Crystal  Symmetry  Case  Theory  Remark  Result
Si₀.₇₅Zn₀.₁₉Zr₀.₀₆O₁.₈₁ glass  -  -  ML-r2SCAN+rVV10  a learned potential made the glass  density 2.8 g/cm³
tetragonal MgSb₂O₆(001) covered by trigonal HfTe₂(0001)  -  -  ML-r2SCAN+rVV10 with HSE06 band edges  this method failed a lab check  electron barrier 1.1 eV
Zn₀.₈₂Hf₀.₁₈O₁.₁₈ glass  -  -  ML-r2SCAN+rVV10  a learned potential made the glass  formation energy -2.1 eV/atom
CoTiNbO₆  P4₂nm, No. 102  -  ML-DFT-HSE06  -  estimated band gap 2.9 eV
GaAs0.125Sb0.875/InAs on GaAs(110)  -  -  ML-HSE06 with spin–orbit coupling  this method failed a lab check  hole barrier from the first layer into the second 0.6 eV
amorphous La83Si17 oxide  -  -  ML-DFT-r2SCAN  a learned potential made the glass  static dielectric constant 23
MnSe3Ge2  P-62m  (10-10) surface  ML-DFT-r2SCAN  -  surface energy 0.3 J/m2
orthorhombic InVO₄(011) covered by cubic TiN(100)  -  -  ML-r2SCAN+rVV10 with HSE06 band edges  this method failed a lab check  electron barrier 0.9 eV
Sc₃Bi₂Te  C2/m, No. 12  -  ML-DFT-r2SCAN  -  shear modulus 39 GPa
amorphous Ge38Sb36Te26  -  -  ML-r2SCAN+rVV10  a learned potential made the glass  formation energy 0.1 eV/atom
La₄Rh (101)  I4₁/amd, No. 141  -  ML-DFT-r2SCAN  -  adsorption energy of H by r2SCAN -1.0 eV
SrGe₂P₂  P4₂mc, No. 105  C replacing P (C(P))  ML-DFT-HSE06  further charges may be stable  transition level above valence band (0/-1) 0.1 eV
rubidium tetrathiophosphate  Pnma, No. 62  -  ML-DFT-r2SCAN  -  mean electron mass 1.1 m_e
Hf₂Mo₃Al  C2/m, No. 12  -  ML-DFT-r2SCAN  -  energy of formation -0.2 eV/atom
Cu4ZrSe4  I-42m  (114) surface, from the bulk band edges  ML-DFT-HSE06  -  ionization energy 5.8 eV
Zn₂HfO₄  Pc, No. 7  calculated at 300 K  ML-DFT-r2SCAN  -  isotopically pure lattice thermal conductivity 5 W/(m K)
Re₂SeS₃  P-1, No. 2  missing Se atom (V(Se))  ML-r2SCAN with HSE06 band edges  further charges may be stable  transition level above valence band (0/-1) 1.1 eV
BaCd2(PO4)2  Pm  at 300 K  ML-DFT-r2SCAN  -  isotopically pure lattice thermal conductivity 1.1 W/(m K)
ThNF  R-3m  -  ML-DFT-HSE06  -  electronic permittivity 4.7
CaTaWO6  P42nm  -  ML-DFT-HSE06  -  estimated band gap 1.7 eV
CsBaP  Pnma  -  ML-DFT-r2SCAN  -  electronic permittivity 6.1
SiZrYOxNy glass (Si:Zr:Y = 56:33:11, O:N = 85:15)  -  -  ML-r2SCAN+rVV10  a learned potential made the glass  density 3.8 g/cm³
CsRbAg (0001)  R3m, No. 160  -  ML-DFT-r2SCAN  -  work function 2.0 eV
Mg14ZnMnO16  P4/mmm  -  ML-r2SCAN+U  without LO-TO splitting  top optical phonon 632 cm-1
Ru3Sr on amorphous Al2O3  -  -  ML-DFT-r2SCAN  a learned potential made the glass  unrelaxed work of separation 1.8 J/m²
amorphous Y85P15 oxide  -  -  ML-r2SCAN with HSE06's shift  a learned potential made the glass; this method failed a lab check  estimated Tauc gap 5.5 eV
1L-ZrNCl on an As(01-12) electrode  -  -  ML-r2SCAN+rVV10  -  unrelaxed work of separation 0.3 J/m²
Eu3GaO6  Cmc21  -  ML-r2SCANh  -  static permittivity 14
NiFe gate electrode on amorphous HfO₂  -  -  ML-DFT-r2SCAN  a learned potential made the glass; this method failed a lab check  effective work function 4.2 eV
ReAs₂  Pnnm, No. 58  neutral missing Re atom (V(Re)), Re-rich regime  ML-DFT-r2SCAN  -  defect formation energy 2.1 eV
Pbcn W2C(111) on Fm-3m SnTe(100)  -  -  ML-r2SCAN+rVV10 with HSE06 band edges  this method failed a lab check  electron barrier 0.3 eV
Ag(001) deposited on NaCl(110)  -  -  ML-r2SCAN+rVV10 with HSE06 band edges  -  electron barrier 2.6 eV